According to ML-DFT (r2SCAN), the (102) surface plane of CaCoAgGe (calcium cobalt silver germanide) (#129) has an E_surf of 0.92 J m-2.